According to ML-r2SCAN+rVV10, a film of AuSn(10-11) [P6_3/mmc] on PtSe2(0001) [P-3m1], lattice match 2 (remark: this method failed a lab check) has a work of separation of 0.69 J/m². According to ML-r2SCAN+rVV10, a film of Mg2PN3(100) [Cmc2_1] on SnHfO3(100) [Pbam], lattice match 3 (remark: this method failed a lab check) has a work of separation of 0.84 J/m². According to ML-r2SCAN+rVV10, P63/mmc AuSn(10-10) on P-43m Cu3VS4(110) (remark: this method failed a lab check) has a work of separation of 0.84 J/m². According to ML-r2SCAN+rVV10, P63/mmc Hf3Al3C5(0001) on Cmcm NiB(111) (remark: this method failed a lab check) has a work of separation of 3.44 J/m². According to ML-r2SCAN+rVV10, a film of SrF2(110) [Fm-3m] on Ce2N2Se(01-11) [P-3m1] (remark: this method failed a lab check) has a work of separation of 0.73 J/m². According to ML-r2SCAN+rVV10, P63/mmc Zr(10-11) on Pnna BiTaO4(110) (remark: this method failed a lab check) has a work of separation of 4.16 J/m². According to ML-r2SCAN+rVV10, a film of InP(110) [F-43m] on Te(10-10) [P3_121] (remark: this method failed a lab check) has a work of separation of 0.48 J/m². At the ML-r2SCAN+rVV10 level, a film of Cr2AlC(0001) [P6_3/mmc] on Ba2ZnAs2(010) [Ibam] (remark: this method failed a lab check) shows a work of separation of 1.61 J/m². According to ML-r2SCAN+rVV10, P-6m2 NbN(10-10) on I-42d CaGeN2(100) (remark: this method failed a lab check) has a work of separation of 1.72 J/m². At the ML-r2SCAN+rVV10 level, a film of Rb2O(111) [Fm-3m] on SnSe2(0001) [P-3m1] (remark: this method failed a lab check) shows a work of separation of 0.58 J/m². According to ML-r2SCAN+rVV10, Fm-3m KCl(100) on R3m MoS2(0001) (remark: this method failed a lab check) has a work of separation of 0.23 J/m². At the ML-r2SCAN+rVV10 level, a film of CdF2(110) [Fm-3m] on La2O3(110) [Ia-3] (remark: this method failed a lab check) shows a work of separation of 2.07 J/m².